Estimated by a model fitted to DFT

{"formula": "P6/mmm LaCu2(10-11) on Cmc21 Ge2ON2(100)", "xc": "ML-r2SCAN+rVV10", "remark": "this method failed a lab check: work of separation", "interface separation energy [J/m²]": 3.41}
{"formula": "film of Pm-3m HfRu(110) on Ia-3 Pr2O3(110)", "xc": "ML-r2SCAN+rVV10", "remark": "this method failed a lab check: work of separation", "interface separation energy [J/m²]": 1.89}
{"formula": "film of Pnma HfSi(110) on F-43m GaP(100)", "xc": "ML-r2SCAN+rVV10", "remark": "this method failed a lab check: work of separation", "interface separation energy [J/m²]": 1.91}
{"formula": "film of P-31m Ta2N(11-2-1) on P4/mbm V3B2(100)", "xc": "ML-r2SCAN+rVV10", "interface separation energy [J/m²]": 5.43}
{"formula": "film of I4/mmm MoSi2(101) on Cmcm NiB(110)", "xc": "ML-r2SCAN+rVV10", "interface separation energy [J/m²]": 3.39}
{"formula": "film of P4/nmm ZrS(001) on P63mc GaN(10-10)", "xc": "ML-r2SCAN+rVV10", "remark": "this method failed a lab check: work of separation", "interface separation energy [J/m²]": 1.33}
{"formula": "film of P42/mnm CrO2(110) on P42/mnm RuO2(100)", "xc": "ML-r2SCAN+rVV10", "interface separation energy [J/m²]": 1.11}
{"formula": "film of Cmcm HfGe2(010) on R3m GeTe(11-20)", "xc": "ML-r2SCAN+rVV10", "remark": "this method failed a lab check: work of separation", "interface separation energy [J/m²]": 1.44}